Estimated by a model fitted to DFT

ML-predicted r2SCAN run on InP, interstitial Cu atom in charge state +2, zinc-blende finished: migration energy = 0.71 eV
ML-predicted HSE06 run on β-Ga2O3, diffusing W interstitials, q = +1 finished: hopping barrier for long-range diffusion = 0.96 eV
surrogate r2SCAN run on Al2O3 in C2/m, Co on interstitial sites in charge state +1, θ-phase finished: hopping barrier for long-range diffusion = 0.29 eV
estimated r2SCAN run on TaC in Fm-3m, vacancy-mediated Cu_C (V_C partner), rock-salt finished: activation energy for migration = 3.99 eV
ML-predicted r2SCAN run on CdTe in F-43m, Hf migration by the interstitial mechanism, zinc-blende, charge +4 finished: kinetic barrier to long-range diffusion = 1.43 eV
ML-HSE06 run on germanium, Si interstitial with charge +1 finished: kinetic barrier to long-range diffusion = 0.77 eV
ML-estimated r2SCAN run on WS2, diffusing Br interstitials [+1], bulk 2H finished: migration barrier = 0.73 eV
ML-predicted HSE06 run on Y3Al5O12 in Ia-3d, S_O + V_O complex, q = +2, garnet finished: long-range migration barrier = 2.15 eV
ML-estimated r2SCAN run on fcc Ag, Cr substituting Ag and migrating via a Ag vacancy finished: migration barrier = 0.57 eV
ML-predicted r2SCAN run on wurtzite ZnO, Pt_int, q = +2 finished: long-range migration barrier = 1.02 eV
ML-predicted r2SCAN run on YOF in R-3m, Au_int^-1, rhombohedral finished: long-range migration barrier = 1.46 eV
estimated r2SCAN run on GaSb in F-43m, -4 state of Ti(Ga) diffusing via V(Ga), zinc-blende finished: kinetic barrier to long-range diffusion = 1.93 eV
surrogate r2SCAN run on GeO2 in P42/mnm, strontium migration by the vacancy mechanism, rutile, on Ge's site, paired with a vacancy of Ge, charge -6 finished: migration barrier = 2.64 eV
ML-predicted HSE06 run on SiC, Mg_Si–V_Si complex in charge state +2, 3C finished: migration barrier = 5.64 eV
ML-r2SCAN run on ZrO2, Co interstitial in the +1 charge state, monoclinic finished: rate-limiting migration barrier = 2.88 eV
ML-predicted r2SCAN run on Cu2O, Mo on interstitial sites [+3], cuprite finished: migration enthalpy = 0.92 eV
ML-predicted r2SCAN run on rhombohedral LiTaO3, interstitially diffusing S [-2] finished: migration barrier = 1.25 eV
estimated r2SCAN run on BAs, Na_B + V_B complex carrying total charge -1, zinc-blende finished: long-range migration barrier = 3.77 eV
ML-r2SCAN run on α-quartz SiO2, N interstitial carrying total charge +3 finished: migration barrier = 1.28 eV
ML-predicted HSE06 run on bixbyite Sc2O3, Hf_Sc + V_Sc complex in the -2 charge state finished: rate-limiting migration barrier = 3.17 eV
estimated r2SCAN run on TiO2 in I41/amd, Ge_int in charge state 0, anatase finished: migration barrier = 1.02 eV
ML-predicted r2SCAN run on Si in Fd-3m, migration of interstitial Mn, diamond-cubic, charge +2 finished: kinetic barrier to long-range diffusion = 0.8 eV
ML-r2SCAN run on AlN in P63mc, Ge_i [+2], wurtzite finished: rate-limiting migration barrier = 1.05 eV
ML-estimated HSE06 run on HfO2 in P21/c, interstitially diffusing Ba in charge state +2, monoclinic finished: migration barrier = 2.14 eV
estimated r2SCAN run on HfZrO4, I interstitial with charge +3, ordered ferroelectric finished: energy barrier for diffusion (excluding formation) = 1.6 eV
ML-estimated r2SCAN run on BN, Ru_int in charge state 0, zinc-blende finished: energy barrier for diffusion (excluding formation) = 1.64 eV
estimated r2SCAN run on C in Fd-3m, vacancy-mediated Pd diffusion, diamond-cubic, on C's site, paired with a vacancy of C, charge +1 finished: migration energy = 8.52 eV
ML-estimated r2SCAN run on BeO in P63mc, interstitial Ti, q = +2, wurtzite finished: diffusion barrier = 1.52 eV
ML-estimated r2SCAN run on Si3N4 in P63/m, Sb atom at an interstitial site in charge state +3, β-phase finished: long-range migration barrier = 0.35 eV
ML-r2SCAN run on InGaAs2, Sn_int in charge state +1, ordered zinc-blende finished: kinetic barrier to long-range diffusion = 0.72 eV
surrogate r2SCAN run on GaP, Mn substituting Ga and migrating via a Ga vacancy with charge +1, zinc-blende finished: migration barrier = 2.25 eV
ML-predicted r2SCAN run on Si2N2O, C substituting N and migrating via a N vacancy [+2], orthorhombic finished: migration enthalpy = 3.88 eV